Every entry in this file is a machine-learned estimate of what the listed functional would return, not a calculated or measured result. Some random noise has been added.

Next is a defect pair of Mo on the Hf site and the Al interstitial in m-HfO2, where ML-predicted HSE06 puts the binding energy (positive if they attract) (between neutral defects) at 4.3 eV.
The ML-predicted HSE06 prediction for the defect-pair binding energy of the nearest-neighbour configuration of one Ba atom in place of a host W atom and the Ba-on-W substitution in WS<sub>2</sub> monolayer (remark: all defects neutral) is 1.5 eV.
Evaluating the binding energy E<sub>b</sub> for neutral pair from neutral constituents (positive = bound) for the Ru<sub>Si</sub>–Ag<sub>i</sub> complex in diamond cubic Si with ML-predicted HSE06 gives about 1.88 eV.
Evaluating the interfacial dopant segregation energy for one Be atom in place of a host Si atom located at the Si(111)/TaN boundary (remark: an idealized interface) with ML-predicted r2SCAN gives -2.85 eV.
ML-predicted r2SCAN | a substitutional C atom at the interface between Hf<sub>2</sub>Ga<sub>3</sub> and Si(110) (remark: an idealized interface) | segregation energy per atom (most stable interface position minus a position inside the semiconductor) | about -1.81 eV
Modelling substitutional Te on the Si site at the buried interface of Al-covered Si(111) (remark: an idealized interface) with ML-predicted r2SCAN, one finds that the segregation energy per atom (most stable interface position minus a position inside the semiconductor) is about -1.3 eV.
What does ML-predicted HSE06 give for the pairwise binding energy of one W atom adsorbed on the sheet next to H occupying one S site in WS<sub>2</sub> monolayer (remark: all defects neutral)? about 1.7 eV.
ML-predicted HSE06 puts the binding energy (positive if they attract) (between neutral defects) for a Na–Br defect pair (Na_Ge–Br_Ge) in zincblende SiGe (ordered arrangement of the alloy atoms) at about 3.1 eV.
Note that the ML-predicted HSE06 association energy for neutral defects (isolated defects minus complex) for a pair made of Al at an interstitial site and Re replacing Ge (Alᵢ–Re_Ge) in zinc-blende SiGe (atomically ordered alloy) is 2.68 eV.
According to ML-predicted r2SCAN, the relaxed work of separation (impurity left on the energetically preferred surface) for Ta(110) in contact with Ta<sub>2</sub>O<sub>5</sub>(100) across an interface containing 1.4e15 B atoms per square centimetre (remark: not checked against measurements) equals 0.8 J m-2.
Based on ML-predicted r2SCAN+rVV10, the relaxed adhesion energy (work per area to split the interface, minimized over which surface keeps the impurity) for the Nb(110)/GaN(10-10) boundary decorated with 1.1e15 atoms/cm² of O (remark: this method failed its lab check) is estimated at about 1.2 J m-2.
The entry for the Pt(001)-on-SrMoO<sub>4</sub>(112) interface carrying an amount of Al equivalent to 0.38 ML (remark: this method failed a lab check: a work of adhesion's change between two substrates) records the ML-predicted r2SCAN+rVV10 work of separation (relaxed, with the impurity staying on whichever surface gives the lower energy) as 1.3 J m-2.
We report the ML-predicted HSE06 pair binding energy for neutral pair from neutral constituents (> 0 is attractive) for Mn on B's site next to interstitial W in h-BN (P63/mmc) as 1.4 eV.
Entry for a single Co interstitial at the interface of TiIr (relaxed from COD 1523519) on Ge(100) (remark: an idealized interface): ML-predicted r2SCAN interface segregation energy (lowest-energy interface site minus semiconductor bulk site) = -1.42 eV.
